Machine-learning estimates, not calculations

| Compound | Symmetry | Case | Method | Migration barrier [eV] |
|---|---|---|---|---|
| HfSiO₄ | I4₁/amd | Feᵢ diffusion, zircon-type, 1+ charge state | ML-estimated HSE06 | 0.51 |
| SiC | P6₃mc | vacancy-assisted diffusion of substitutional vanadium on C sites, 4H, neutral charge state | ML-HSE06 | 4.86 |
| zirconium oxide (ZrO₂) | P4₂/nmc | Seᵢ diffusion, tetragonal, 6+ charge state | ML-estimated r2SCAN | 2.94 |
| gallium phosphide (GaP) | F4̄3m | Bᵢ diffusion, zinc-blende, neutral charge state | surrogate r2SCAN | 0.88 |
| YOF | R-3m | Re migration by the vacancy mechanism, rhombohedral, on Y's site, paired with a vacancy of Y, charge -1 | ML-predicted HSE06 | 3.56 |
| zinc sulfide (ZnS) | F4̄3m | vacancy-assisted diffusion of substitutional Se on S sites, zinc-blende, neutral charge state | ML-predicted HSE06 | 2.8 |
| tantalum nitride (TaN) | P6̄m2 | vacancy-assisted diffusion of substitutional S on Ta sites, WC-type | ML-estimated r2SCAN | 3.72 |
| titanium oxide (TiO₂) | I4₁/amd | vacancy-assisted diffusion of substitutional Zn on Ti sites, anatase, 6- charge state | estimated r2SCAN | 2.03 |